Surrogate-model predictions

According to estimated HSE06, an interstitial O atom and Co on the C sublattice side by side in 4H-SiC has a binding energy with the Fermi level at the valence band's top of 0.95 eV.

At the ML-estimated HSE06 level, the nearest-neighbour pair of N occupying one Se site and As on the Se sublattice in 2H-WSe2 (P63/mmc) shows a binding energy for E_F pinned at the conduction band's bottom of -0.22 eV.

According to estimated HSE06, interstitial Na in the first coordination shell of a single Li interstitial in rutile SnO2 has an association energy for Li_i(+1) + Na_i(+1) → Li_i–Na_i(+2) of -0.2 eV.

According to estimated HSE06, a nearest-neighbor pair of Na replacing a Ti atom and an Al atom occupying a Ti site in anatase (TiO2) has a binding energy for E_F pinned at mid-gap of -0.13 eV.

At the ML-estimated HSE06 level, Ca on Ga's site next to Si on Ga's site in monoclinic Ga2O3 shows a binding energy at E_F = mid-gap of 0.56 eV.

According to surrogate HSE06, Cl at a site normally held by O next to the In-on-Zn substitution in wurtzite ZnO has a neutral complex dissociation energy of -0.79 eV.

According to ML-predicted HSE06, I substituting for O with a single W atom replacing Hf as its nearest neighbour in monoclinic HfO2 (P21/c) has a fixed-charge binding energy (q = +3) of -0.06 eV.

At the estimated HSE06 level, a complex of a Cl interstitial and a Co interstitial in hafnon, HfSiO4 shows a binding energy (positive if they attract) (between neutral defects) of 2.77 eV.

According to ML-HSE06, the Sb_Si-Mn_i complex in diamond cubic Si has a complex binding energy for total charge 0 of 0.2 eV.

At the ML-HSE06 level, one N atom in place of a host P atom paired with Ti on the Ga sublattice at nearest-neighbour distance in zinc-blende GaP shows a binding energy (positive if they attract) (N_P(0) + Ti_Ga(0) → N_P–Ti_Ga(0)) of 0.33 eV.

According to surrogate HSE06, Ge on Ga's site next to interstitial Cu in wurtzite GaN (P63mc) has a binding energy, neutral complex from neutral partners of 0.88 eV.

At the ML-predicted HSE06 level, the Sn_Zr-Zr_O complex in monoclinic ZrO2 shows a binding energy in the neutral charge state of 1.9 eV.

At the estimated HSE06 level, Ag substituting for Ge with a single Na interstitial as its nearest neighbour in Ge-I shows a binding energy (positive if they attract) (Ag_Ge(-2) + Na_i(+1) → Ag_Ge–Na_i(-1)) of 0.79 eV.

At the ML-predicted HSE06 level, Sc substituting for Al next to substitutional Y on the Al sublattice in corundum (Al2O3) shows a defect-pair binding energy for Sc_Al(0) + Y_Al(0) → Sc_Al–Y_Al(0) of 0.11 eV.

At the ML-predicted HSE06 level, the Mg_Hf-Mg_Zr complex in HfZrO4 (Pc) (an ordered alloy) shows an equilibrium binding energy at mid-gap of -0.52 eV.

According to ML-predicted HSE06, a complex of As on the O site and P replacing a Sc atom in cubic Sc2O3 (Ia-3) has a binding energy (positive if they attract) (between neutral defects) of 2.64 eV.

At the ML-HSE06 level, the C_N-Sn_Al complex in wurtzite AlN shows a binding energy at E_F = mid-gap of 1.4 eV.

According to estimated HSE06, the Ti-on-C substitution in the first coordination shell of substitutional P on the C site in diamond has a binding energy, neutral complex from neutral partners of -0.01 eV.

According to ML-HSE06, interstitial Cu next to interstitial Si in quartz (SiO2) (P3221) has an energy gain upon Cu_i(-1) + Si_i(0) → Cu_i–Si_i(-1) of 1.79 eV.

At the surrogate HSE06 level, Ag on Ti's site next to interstitial vanadium (V, which isn't a vacancy) in tetragonal SrTiO3 (I4/mcm) shows a binding energy for Ag_Ti^-1 + vanadium_i^+3 -> (Ag_Ti-vanadium_i)^+2 (positive = bound) of 0.71 eV.

At the estimated HSE06 level, a scandium atom occupying a molybdenum site next to selenium substituting for sulfur in bulk 2H-MoS2 shows a binding energy for Sc_Mo(-2) + Se_S(0) → Sc_Mo–Se_S(-2) of -0.02 eV.

According to surrogate HSE06, the Sc_In substitutional defect with an interstitial O atom as its nearest neighbour in CuAu-type InGaAs2 (an ordered alloy) has a binding energy for Sc_In(0) + O_i(0) → Sc_In–O_i(0) of 0.38 eV.

According to estimated HSE06, Mn on the Ga site next to an As atom at an interstitial site in zinc-blende GaAs (F-43m) has a binding energy (positive if they attract) (Mn_Ga(0) + As_i(+1) → Mn_Ga–As_i(+1)) of 1.24 eV.

According to ML-predicted HSE06, a Cl atom at an interstitial site beside Li replacing a Zr atom in ZrSiO4 (I41/amd) has a pair binding energy for a Fermi level at mid-gap of 2.63 eV.